Surrogate-model predictions

When Pnma Ni3B(011) on P63/mmc Ta2GaC(0001) is calculated with ML-predicted r²SCAN+rVV10, the work of separation is 5.36 J/m².
We ran ML-predicted r²SCAN+rVV10 on the Pd(111)–K-terminated KMgF3(001) (cubic perovskite structure) interface (remark: this method failed a lab check: a work of adhesion's change between two substrates) and found that its work of separation is 0.38 J/m².
When NaCl-type ThSe(100) deposited on tetragonal NbP(001) is calculated with ML-predicted r²SCAN+rVV10, the work of separation is 2.41 J/m².
When tetragonal BaMoO4(001) deposited on tetragonal Ga2AsP(001) [zincblende (100)] is calculated with ML-predicted r²SCAN+rVV10, the work of separation is 0.85 J/m².
We ran ML-predicted r²SCAN+rVV10 on cubic Ir(111) deposited on cubic ScAs(100) and found that its work of separation is 2.84 J/m².
We ran ML-predicted r²SCAN+rVV10 on tetragonal Ta3B2(110) deposited on bcc V(100) and found that its work of separation is 5.72 J/m².
When antifluorite K2S(110) deposited on rosiaite-type PbSb2O6(10-12) is calculated with ML-predicted r²SCAN+rVV10, the work of separation is 1.14 J/m².
We ran ML-predicted r²SCAN+rVV10 on hexagonal Ni3N(10-11) deposited on trigonal La2O3(01-11) (remark: this method failed a lab check: work of separation) and found that its work of separation is 1.55 J/m².
When orthorhombic RuB2(001) deposited on trigonal SiO2(10-11) is calculated with ML-predicted r²SCAN+rVV10 (remark: this method failed a lab check: work of separation), the work of separation is 2.14 J/m².
When cubic AlAs(100) deposited on orthorhombic LaInO3(100) is calculated with ML-predicted r²SCAN+rVV10, the work of separation is 1.62 J/m².
We ran ML-predicted r²SCAN+rVV10 on cubic YIr2(111) deposited on rhombohedral NiCl2(0001) (remark: this method failed a lab check: work of separation) and found that its work of separation is 0.78 J/m².
We ran ML-predicted r²SCAN+rVV10 on the Ba(110)–Mg-terminated MgB2(0001) (aluminium diboride structure) interface (remark: this method has passed no lab check, and failed one on pairs that react) and found that its work of separation is 1.07 J/m².
We ran ML-predicted r²SCAN+rVV10 on orthorhombic Ta5B6(010) deposited on hexagonal ZnO(10-10) (remark: this method failed a lab check: work of separation) and found that its work of separation is 2.05 J/m².
We ran ML-predicted r²SCAN+rVV10 on Pnma PtGe(001) on P6/mmm YGa2(10-11) and found that its work of separation is 2.15 J/m².
We ran ML-predicted r²SCAN+rVV10 on cubic GaSb(100) deposited on stannite Cu2CdSnTe4(001) and found that its work of separation is 1.24 J/m².
When Pm-3m SmRh(100) on Pnma PbCl2(100) is calculated with ML-predicted r²SCAN+rVV10 (remark: this method failed a lab check: work of separation), the work of separation is 1.81 J/m².
When Pmn21 Ag3PS4(100) on P213 OsSi(100) is calculated with ML-predicted r²SCAN+rVV10, the work of separation is 1.83 J/m².
When Pm-3m SrHg(110) on I4/mmm Bi2O2Se(112) is calculated with ML-predicted r²SCAN+rVV10 (remark: this method failed a lab check: work of separation), the work of separation is 1.58 J/m².
When Fm-3m La(111) on Fd-3m ZnAl2O4(111) is calculated with ML-predicted r²SCAN+rVV10 (remark: this method failed a lab check: work of separation), the work of separation is 3.32 J/m².
We ran ML-predicted r²SCAN+rVV10 on the Zr(0001)–ZrSiO4(101) (zircon structure) interface (remark: this method failed a lab check: a work of adhesion's change between two substrates) and found that its work of separation is 2.21 J/m².
We ran ML-predicted r²SCAN+rVV10 on rhombohedral LaAlO3(10-14) deposited on tetragonal ZrO2(100) and found that its work of separation is 1.87 J/m².
When cubic PrB6(111) deposited on hexagonal Re(0001) is calculated with ML-predicted r²SCAN+rVV10, the work of separation is 3.36 J/m².
We ran ML-predicted r²SCAN+rVV10 on orthorhombic BiF3(010) deposited on cubic SrSe(100) and found that its work of separation is 0.56 J/m².
We ran ML-predicted r²SCAN+rVV10 on rhombohedral Bi(01-12) deposited on cuprite Cu2O(110) (remark: this method failed a lab check: work of separation) and found that its work of separation is 1.08 J/m².